Estimated by a model fitted to DFT

{"formula": "w-AlN", "case": "nearest-neighbour configuration of the N_i defect and one Fe atom in an interstitial position", "xc": "surrogate HSE06", "remark": "shallow levels aren't counted", "0/-1 thermodynamic level below the CBM [eV]": 1.4}